About these data: all values are estimated by a machine-learned model of the named method and are neither calculated nor measured. Some random noise has been added.

Result for the Ta(110)/TiO2-ended SrTiO3(001) (cubic perovskite structure) interface with a sheet density of 5.9e14 C atoms per cm² (remark: not checked against measurements), ML-r2SCAN level, work of separation (relaxed separated slabs minus the joined interface, per unit area, with the impurity on its preferred side): 2.39 J/m2.
The ML-HSE06 data give the neutral-pair binding energy for the 1NN complex of the Y_W substitutional defect with the N_i defect in bulk 2H-WS2 as about 0.93 eV.
ML-r2SCAN | substitutional Sb on the Si site at the interface of Nb3Ga on Si(111) (remark: an idealized interface) | solute segregation energy (energy with the dopant at its preferred interface site less that with it in the semiconductor) | about -0.59 eV
Evaluating the binding energy (drop in energy from two distant neutral defects to one neutral pair) for a pair of adjacent defects in Ge (Fd-3m) comprising Mg substituting for Ge and an interstitial Co atom with ML-HSE06 gives 1.56 eV.
The ML-HSE06 result for the binding energy (energy released when two neutral defects form a neutral pair) of a pair of adjacent defects in Si (Fd-3m) comprising C at an interstitial site and the N_i defect is 2.5 eV.
